{"formula": "β-AlGaO3/β-Al0.75In0.5Ga0.75O3 on β-AlGaO3(010)", "xc": "an ML model of a dielectric-dependent hybrid + spin-orbit coupling", "remark": "this method failed a lab check", "band offset CBM(second layer) − CBM(first layer) [eV]": -1.31}
{"formula": "interface of β-Ga₁.₇₅In₀.₂₅O₃ with β-Al₀.₂₅In₀.₂₅Ga₁.₅O₃, strained to β-AlIn₀.₅Ga₀.₅O₃ (010)", "xc": "an ML model of a dielectric-dependent hybrid + spin-orbit coupling", "remark": "this method failed a lab check", "band offset CBM(second layer) − CBM(first layer) [eV]": 0.22}
{"formula": "interface of lead titanate with silver niobate, strained to SrTiO₃ (001)", "xc": "an ML model of a dielectric-dependent hybrid + spin-orbit coupling", "remark": "this method failed a lab check", "band offset CBM(second layer) − CBM(first layer) [eV]": -0.50}
{"formula": "BiAlO3/NaTaO3 on NdScO3(001)", "xc": "an ML model of a dielectric-dependent hybrid + spin-orbit coupling", "remark": "this method failed a lab check", "band offset CBM(second layer) − CBM(first layer) [eV]": 0.75}
{"formula": "interface of Ba₀.₅Pb₀.₅Hf₀.₇₅Ge₀.₂₅O₃ with silver tantalate, strained to NdScO₃ (001)", "xc": "an ML model of a dielectric-dependent hybrid + spin-orbit coupling", "remark": "this method failed a lab check", "band offset CBM(second layer) − CBM(first layer) [eV]": -1.01}
{"formula": "interface of strontium stannate with Sr₀.₅Ba₀.₅GeO₃, strained to Ba₀.₅Pb₀.₅TiO₃ (001)", "xc": "an ML model of a dielectric-dependent hybrid + spin-orbit coupling", "remark": "this method failed a lab check", "band offset CBM(second layer) − CBM(first layer) [eV]": -2.16}
{"formula": "interface of Ca₀.₅Pb₀.₅Sn₀.₇₅Ti₀.₂₅O₃ with lead titanate, strained to BiScO₃ (001)", "xc": "an ML model of a dielectric-dependent hybrid + spin-orbit coupling", "remark": "this method failed a lab check", "band offset CBM(second layer) − CBM(first layer) [eV]": -1.12}
{"formula": "interface of β-In₀.₅Al₁.₅O₃ with β-AlGa₀.₅In₀.₅O₃, strained to β-Ga₂O₃ (010)", "xc": "an ML model of a dielectric-dependent hybrid + spin-orbit coupling", "remark": "this method failed a lab check", "band offset CBM(second layer) − CBM(first layer) [eV]": -0.79}
{"formula": "interface of potassium niobate with sodium tantalate, strained to BaHf₀.₂₅Ge₀.₇₅O₃ (001)", "xc": "an ML model of a dielectric-dependent hybrid + spin-orbit coupling", "remark": "this method failed a lab check", "band offset CBM(second layer) − CBM(first layer) [eV]": 1.00}
{"formula": "interface of β-Ga₁.₂₅Al₀.₇₅O₃ with β-In₀.₂₅Al₀.₇₅GaO₃, strained to β-AlGaO₃ (001)", "xc": "an ML model of a dielectric-dependent hybrid + spin-orbit coupling", "remark": "this method failed a lab check", "band offset CBM(second layer) − CBM(first layer) [eV]": -0.29}
{"formula": "interface of silver niobate with BiAlO₃, strained to SrTiO₃ (001)", "xc": "an ML model of a dielectric-dependent hybrid + spin-orbit coupling", "remark": "this method failed a lab check", "band offset CBM(second layer) − CBM(first layer) [eV]": 0.27}
{"formula": "interface of lanthanum scandate with PbGe₀.₅Hf₀.₅O₃, strained to SrHfO₃ (001)", "xc": "an ML model of a dielectric-dependent hybrid + spin-orbit coupling", "remark": "this method failed a lab check", "band offset CBM(second layer) − CBM(first layer) [eV]": -2.09}
{"formula": "interface of β-Ga₂O₃ with β-Ga₁.₅In₀.₅O₃, strained to β-Al₀.₇₅Ga₁.₂₅O₃ (001)", "xc": "an ML model of a dielectric-dependent hybrid + spin-orbit coupling", "remark": "this method failed a lab check", "band offset CBM(second layer) − CBM(first layer) [eV]": -0.42}
{"formula": "interface of Sr₀.₅Ba₀.₅ZrO₃ with lead titanate, strained to SrTiO₃ (001)", "xc": "an ML model of a dielectric-dependent hybrid + spin-orbit coupling", "remark": "this method failed a lab check", "band offset CBM(second layer) − CBM(first layer) [eV]": -1.63}
{"formula": "interface of potassium tantalate with Ba₀.₅Ca₀.₅Sn₀.₇₅Ti₀.₂₅O₃, strained to SrTiO₃ (001)", "xc": "an ML model of a dielectric-dependent hybrid + spin-orbit coupling", "remark": "this method failed a lab check", "band offset CBM(second layer) − CBM(first layer) [eV]": 1.23}
{"formula": "interface of calcium stannate with Ba₀.₅Pb₀.₅Sn₀.₂₅Ti₀.₇₅O₃, strained to LaScO₃ (001)", "xc": "an ML model of a dielectric-dependent hybrid + spin-orbit coupling", "remark": "this method failed a lab check", "band offset CBM(second layer) − CBM(first layer) [eV]": -0.45}
{"formula": "interface of lead titanate with barium titanate, strained to AgNbO₃ (001)", "xc": "an ML model of a dielectric-dependent hybrid + spin-orbit coupling", "remark": "this method failed a lab check", "band offset CBM(second layer) − CBM(first layer) [eV]": -0.06}
{"formula": "SrSnO3/LaLuO3 on KNbO3(001)", "xc": "an ML model of a dielectric-dependent hybrid + spin-orbit coupling", "remark": "this method failed a lab check", "band offset CBM(second layer) − CBM(first layer) [eV]": 3.26}
{"formula": "interface of β-Al₀.₅In₀.₂₅Ga₁.₂₅O₃ with β-AlGaO₃, strained to β-Al₀.₂₅Ga₁.₇₅O₃ (001)", "xc": "an ML model of a dielectric-dependent hybrid + spin-orbit coupling", "remark": "this method failed a lab check", "band offset CBM(second layer) − CBM(first layer) [eV]": 0.74}
{"formula": "interface of strontium stannate with YIn₀.₅Sc₀.₅O₃, strained to GdScO₃ (001)", "xc": "an ML model of a dielectric-dependent hybrid + spin-orbit coupling", "remark": "this method failed a lab check", "band offset CBM(second layer) − CBM(first layer) [eV]": 2.70}
{"formula": "YGa0.25Sc0.75O3/Ba0.5Ca0.5TiO3 on PbHfO3(001)", "xc": "an ML model of a dielectric-dependent hybrid + spin-orbit coupling", "remark": "this method failed a lab check", "band offset CBM(second layer) − CBM(first layer) [eV]": -2.78}
{"formula": "β-Al0.5Ga1.5O3/β-Al0.5In0.25Ga1.25O3 on β-Al0.5Ga1.5O3(010)", "xc": "an ML model of a dielectric-dependent hybrid + spin-orbit coupling", "remark": "this method failed a lab check", "band offset CBM(second layer) − CBM(first layer) [eV]": -0.30}
{"formula": "interface of β-Al₀.₅In₀.₂₅Ga₁.₂₅O₃ with β-Al₁.₂₅In₀.₂₅Ga₀.₅O₃, strained to β-Al₁.₂₅In₀.₂₅Ga₀.₅O₃ (010)", "xc": "an ML model of a dielectric-dependent hybrid + spin-orbit coupling", "remark": "this method failed a lab check", "band offset CBM(second layer) − CBM(first layer) [eV]": 0.54}
{"formula": "KTa0.5Sb0.5O3/Sr0.5Pb0.5TiO3 on PbZr0.25Ge0.75O3(001)", "xc": "an ML model of a dielectric-dependent hybrid + spin-orbit coupling", "remark": "this method failed a lab check", "band offset CBM(second layer) − CBM(first layer) [eV]": -1.21}